Estimates, from a fitted model

ML-estimated band gap [eV]:
Tb2Rb2Ag2S3Cl4: 2.99
Eu2Ti4I2S9: 0.89
EuAgPSe4 (Ama2): 2.02
Zn2GeSe4 (I-42m): 2.06
AlO3: 5.56
Cs2SnBr0.6Cl5.4 (Fm-3m): 4.15
Tl2VAgS4: 1.59
Zn0.8Mg0.2As: 0.98
Sb0.5Bi0.5SeI: 1.42
K2MnTeSe: 2.32
Sn0.912Ti0.048Co0.01Mo0.03O2: 3.78
CrIn(BiO3)2: 1.85
CeRh4P12: 0.35
Mn0.4Cd0.6HCl: 3.99
Zn2TmSbO6: 3.74
K3PrAs2Se8 (P21/c): 1.66
Dy2Cu3As4S16: 1.58
BaAg0.3Cu0.7B0.97C0.94: 1.36
Sr0.2Ba1.8V4Te3O18: 2.61
GaTeI: 2.16
Pb0.6Ba0.4S: 1.82
Ta2CuS5: 0.69
Tl3NbTe2S2: 1.47
LaN5Ge3: 3.14
Ba1.2Sr2.8Ir3O10: 0.25
Zn0.96Ga0.04P0.1S0.9: 2.96
Ce3In3Si2S8Cl10: 2.81
MnZn6O8: 2.36
Ta3CuSe2O12: 2.72
NbClO2: 3.03
LiAs4BrO6: 3.79
Ga0.03TePb0.97: 0.34